Surrogate-model predictions

compound	symmetry	case	method	result
wurtzite AlN	-	complex of manganese on the aluminum site and a Zn_Al substitution	ML-HSE06	binding energy (positive if they attract) (Mn_Al(0) + Zn_Al(-1) → Mn_Al–Zn_Al(-1)) 0.19 eV
Si2N2O	Cmc21	Cr interstitial in the first coordination shell of the Lu_Si substitutional defect	surrogate HSE06	binding energy of the 0 complex 1.3 eV
bulk 2H-MoS2	-	single Be interstitial with the Na_i defect as its nearest neighbour	ML-estimated HSE06	binding energy (Fermi level at mid-gap) -0.37 eV
wurtzite ZnO	-	one Li atom in an interstitial position with one Te atom in place of a host O atom as its nearest neighbour	ML-predicted HSE06	fixed-charge binding energy (q = +2) -0.04 eV
wurtzite BeO	P63mc	complex of Si at a site normally held by Be and Li at a site normally held by Be at nearest-neighbour separation	estimated HSE06	binding energy at E_F = the valence band's top 0.32 eV
alpha-GaN	-	nearest-neighbour configuration of a single Cl interstitial and Ca on the Ga sublattice	ML-predicted HSE06	energy released by the reaction Ca_Ga(-1) + Cl_i(-1) → Ca_Ga–Cl_i(-2) 0.24 eV
silicon	-	nearest-neighbour configuration of a single F interstitial and an interstitial N atom	ML-HSE06	complex binding energy for total charge 0 2.15 eV
ferroelectric orthorhombic HfO2	-	complex of Mo replacing a Hf atom and a H atom at an interstitial site	ML-HSE06	binding energy for Mo_Hf(+2) + H_i(+1) → Mo_Hf–H_i(+3) -0.16 eV
alpha-quartz SiO2	-	1NN complex of Be at a site normally held by Si with Hf on the Si sublattice	ML-HSE06	charge-conserving binding energy for Be_Si(-1) + Hf_Si(0) → Be_Si–Hf_Si(-1) 0.58 eV
β-Ga2O3	-	interstitial Mn atom immediately neighbouring Al occupying one Ga site	ML-estimated HSE06	binding energy at E_F = the host's own trapped hole's level 0.03 eV
beta-Si3N4	-	nearest-neighbor pair of Ga replacing a Si atom and Fe in place of one Si atom	ML-HSE06	neutral binding energy 0.57 eV
alpha-Al2O3	-	substitutional Zr on the Al sublattice beside S at an O site	estimated HSE06	binding energy (positive if they attract) (Fermi level at mid-gap) 0.14 eV
hafnon, HfSiO4	-	I on O's site next to P on Si's site	ML-predicted HSE06	binding energy (positive if they attract) (I_O(-1) + P_Si(-1) → I_O–P_Si(-2)) 1.72 eV
bixbyite Sc2O3	-	Mg_Sc-Li_i pair	surrogate HSE06	reaction energy gain for Mg_Sc(-1) + Li_i(+1) → Mg_Sc–Li_i(0) 0.59 eV
zinc-blende ZnSe	F-43m	O_Se-V_Zn pair	surrogate HSE06	complex binding energy for total charge -2 0.36 eV
tetragonal SrTiO3	I4/mcm	single P atom replacing O next to Sc on the Sr sublattice	surrogate HSE06	complex binding energy for total charge +2 0.64 eV
Hf0.5Zr0.5O2 in hafnia's polar orthorhombic form, with Hf and Zr in alternate (001) planes	-	B substituting for Zr next to an interstitial H atom	ML-HSE06	complex binding energy with E_F at the host's own trapped hole's level 0.77 eV
3C-SiC	-	F at a C site paired with substitutional Ga on the C sublattice	ML-estimated HSE06	binding energy of the complex formed via F_C(+2) + Ga_C(0) → F_C–Ga_C(+2) 1.97 eV
hexagonal La2O3	-	F replacing an O atom next to I substituting for O	ML-estimated HSE06	binding energy with the Fermi level at the conduction band's bottom 0.83 eV
zinc-blende ZnTe	-	F at an interstitial site with the C interstitial as its nearest neighbour	ML-estimated HSE06	binding energy (positive if they attract) (Fermi level at mid-gap) 0.55 eV
rhombohedral perovskite LaAlO3	-	Mn on the La site beside Hf in place of one Al atom	ML-predicted HSE06	binding energy with the Fermi level at the conduction band's bottom 0.73 eV
2H-WS2	P63/mmc	interstitial Cr paired with the C_S substitutional defect at nearest-neighbour distance	estimated HSE06	charge-neutral pair binding energy 2.95 eV
bixbyite In2O3	Ia-3	Br at an O site next to substitutional Ti on the In sublattice	estimated HSE06	neutral binding energy -0.3 eV
zinc-blende GaAs	F-43m	nearest-neighbour pair of a single Ca atom replacing Ga and the Ga-on-As substitution	surrogate HSE06	binding energy of the -2 complex -0.28 eV